To the reader: each result here is what a machine-learned model estimates the named functional would give, not a calculation or measurement. Some random noise has been added.

If you need the best-site segregation energy for Fe at an interstitial site at an interface site in the Zr3Si2/Ge(110) stack (remark: an idealized interface), surrogate r2SCAN gives -3.0 eV.
What does surrogate r2SCAN give for the segregation energy (negative when the best interface site is more stable than a site inside the semiconductor) of Pd at an interstitial site at the ScGe/SiGe(110) interface (remark: an idealized interface)? about -1.36 eV.
At the surrogate r2SCAN level, the segregation energy (best interface site versus semiconductor bulk, negative values favour pile-up) for an interface between NiGe and Si(001) containing an extra Cl atom between lattice sites (remark: an idealized interface) is -1.8 eV.
Method: surrogate r2SCAN; property: bulk-to-interface transfer energy (dopant energy at the best interface site minus that in the semiconductor); structure: Zn occupying one Si site at the boundary between Si(001) and a film of Zn (remark: an idealized interface); value: about -1.39 eV.
Checked the surrogate r2SCAN segregation energy per dopant atom for Bi on Ge(001) with the Al-on-Ge substitution at the interface (remark: an idealized interface) and got -0.3 eV.
For reference, the surrogate r2SCAN interface segregation energy (referenced to the dopant inside the semiconductor, negative if the best interface site attracts it) for the Hf_i defect where Y3Si5 meets Ge(001) (remark: an idealized interface) is about -2.0 eV.
Surrogate r2SCAN predicts the energy of segregation (dopant at the optimal interface site minus dopant in the semiconductor) for the Zr_i defect at the Ge(110) face beneath a layer of HfSi (remark: an idealized interface) to be -2.18 eV.
For the dopant segregation energy (best interface site relative to the semiconductor interior, negative if the interface is preferred) of a single Se atom replacing Ge at the buried interface of LaSi (FeB type)-covered Ge(110) (remark: an idealized interface), surrogate r2SCAN yields about -3.24 eV.
Surrogate r2SCAN dopant segregation energy (best interface site relative to the semiconductor interior, negative if the interface is preferred) for one Fe atom in an interstitial position placed at the amorphous HfO1.22N0.52-on-SiGe(001) interface (remark: an idealized interface; a learned potential made the glass): -0.74 eV.
The predicted segregation energy (minimum dopant energy over interface sites minus its energy within the semiconductor) for a single F interstitial at the interface of Sc5Si3 on SiGe(001) (remark: an idealized interface), using surrogate r2SCAN, is -1.88 eV.
Property: interfacial segregation energy (energy at the preferred interface site, taking the semiconductor interior as zero); system: a single Se atom replacing Si sitting between the NbNi3 film and the Si(111) surface (remark: an idealized interface); surrogate r2SCAN value: -1.3 eV.
When the Cr_i defect placed at the Tm-on-SiGe(001) interface (remark: an idealized interface) is treated with surrogate r2SCAN, the segregation energy per dopant atom is about -1.88 eV.
Modelling Mn at an interstitial site at the Ge(001) face beneath a layer of TaMoN (remark: an idealized interface) with surrogate r2SCAN, one finds that the interface segregation energy (lowest-energy interface site minus semiconductor bulk site) is -3.69 eV.
Evaluating the dopant segregation energy (positive if the dopant prefers the semiconductor interior to every interface site) for an extra Hf atom between lattice sites placed at the Ca5Si3 (relaxed from COD 1525743)-on-Ge(111) interface (remark: an idealized interface) with surrogate r2SCAN gives -1.1 eV.
For the dopant segregation energy of an extra Zr atom between lattice sites where V meets SiGe(110) (remark: an idealized interface), surrogate r2SCAN yields about -3.7 eV.
Applied to one Nb atom in an interstitial position at the interface that Si(110) forms with PtGe2 (remark: an idealized interface), surrogate r2SCAN gives the segregation energy (final minus initial energy as the dopant leaves the semiconductor interior for the best interface site) as about -2.3 eV.
[surrogate r2SCAN] The segregation energy (negative when the best interface site is more stable than a site inside the semiconductor) for N occupying one Si site at the boundary between Si(001) and a film of amorphous In0.9P0.1O1.6 (remark: an idealized interface; a learned potential made the glass) is -2.18 eV.
For the best-site segregation energy of an interface between GdSi and SiGe(110) containing Se at a site normally held by Si (remark: an idealized interface), surrogate r2SCAN yields -4.6 eV.
